Estimates for ideal, clean interfaces

Formula  Theory  Remark  Work of separation [J/m2]
ruthenium aluminide (110) on top of vanadium nitride (001)  ML-estimated r2SCAN+rVV10  this method has passed no lab check, and failed one on pairs that react  2.52
potassium(110) [Im-3m]/iron(111) [Im-3m] interface  ML-estimated r2SCAN+rVV10  -  0.76
Y3Ge5(010) [Fdd2]/TbMg(110) [Pm-3m] interface  ML-estimated r2SCAN+rVV10  -  1.83
P63/mcm Zr5Al3C(10-10) on I4/mmm Pa(110)  ML-estimated r2SCAN+rVV10  -  3.01
P63/mmc Ru(10-10) on Cmce CoGe2(201)  ML-estimated r2SCAN+rVV10  -  3.92
scandium fluoride (110) [Pm-3m]/potassium hexachloropalladate(IV) (110) [Fm-3m] interface  ML-estimated r2SCAN+rVV10  -  0.46
neodymium(0001) [P63/mmc]/zirconium tritelluride (001) [P21/m] interface  ML-estimated r2SCAN+rVV10  -  1.83
P-3m1 Ti2O(0001) on I-42m Cu2HgGeS4(110)  ML-estimated r2SCAN+rVV10  this method failed a lab check: work of separation  3.51
strontium sulfide (100) [Fm-3m]/lithium orthoniobate (100) [I-43m] interface  ML-estimated r2SCAN+rVV10  -  0.48
P-4m2 AlInAs2(100) [zincblende (110)] on Ibam Ba2ZnAs2(110)  ML-estimated r2SCAN+rVV10  -  0.81
chromium(110) on top of lanthanum phosphate (010)  ML-estimated r2SCAN+rVV10  this method failed a lab check: a work of adhesion's change between two substrates  0.84
sodium bromide (110) [Fm-3m]/zinc selenide (110) [F-43m] interface  ML-estimated r2SCAN+rVV10  -  0.63
calcium(001) on top of lanthanum indate (010)  ML-estimated r2SCAN+rVV10  this method failed a lab check: a work of adhesion's change between two substrates  3.39
MgAl2Se4(0001) [R-3m]/neodymium oxide (01-11) [P-3m1] interface  ML-estimated r2SCAN+rVV10  -  0.36
P2/c LuTaO4(010) on Fm-3m HgF2(111)  ML-estimated r2SCAN+rVV10  -  1.38
P63/mmc Hf(10-10) on Pnma SrY2O4(100)  ML-estimated r2SCAN+rVV10  this method failed a lab check: work of separation  1.56
calcium selenide (100) [Fm-3m]/silver hexafluoroantimonate (100) [Ia-3] interface  ML-estimated r2SCAN+rVV10  -  0.85
PrCd(111) [Pm-3m]/Ca5P3O12F(0001) [P63/m] interface  ML-estimated r2SCAN+rVV10  this method failed a lab check: work of separation  1.25
Y3Ge5(011) [Fdd2]/Pd3Te2(010) [Cmcm] interface  ML-estimated r2SCAN+rVV10  -  2.01
titanium aluminide (001) [P4/mmm]/ditantalum boride (211) [I4/mcm] interface  ML-estimated r2SCAN+rVV10  -  4.91
yttrium orthoferrite (110) [Pnma]/molybdenum ditelluride (0001) [P63/mmc] interface  ML-estimated r2SCAN+rVV10  -  0.41
Ir3Si(001) [I4/mcm]/NdPt2(100) [Fd-3m] interface  ML-estimated r2SCAN+rVV10  -  4.33
molybdenum(111) [Im-3m]/zinc sulfide (0001)A [P63mc] interface  ML-estimated r2SCAN+rVV10  this method failed a lab check: work of separation  2.24
carbon(110) [Fd-3m]/iron monosilicide (110) [P213] interface  ML-estimated r2SCAN+rVV10  -  4.23
P63/mmc Cd(0001) on I-42d AgAlTe2(101)  ML-estimated r2SCAN+rVV10  this method failed a lab check: work of separation  0.59
Pm-3m CsPbCl3(100) on F-43m BAs(110)  ML-estimated r2SCAN+rVV10  -  0.41
Pd3S(001) [Cmcm]/tantalum diboride (10-11) [P6/mmm] interface  ML-estimated r2SCAN+rVV10  -  2.7
Nb3Si2(100) [P4/mbm]/barium molybdate (101) [I41/a] interface  ML-estimated r2SCAN+rVV10  this method failed a lab check: work of separation  1.59
Pnma IrGe(101) on Fm-3m Au(110)  ML-estimated r2SCAN+rVV10  -  2.4
Pm-3m PdCu3(111) on R-3 MgTiO3(0001)  ML-estimated r2SCAN+rVV10  this method failed a lab check: work of separation  0.87
erbium(0001) [P63/mmc]/Bi2Te2S(0001) [R-3m] interface  ML-estimated r2SCAN+rVV10  this method failed a lab check: work of separation  1.99
strontium(001) on top of hafnium carbide (001)  ML-estimated r2SCAN+rVV10  this method has passed no lab check, and failed one on pairs that react  1.24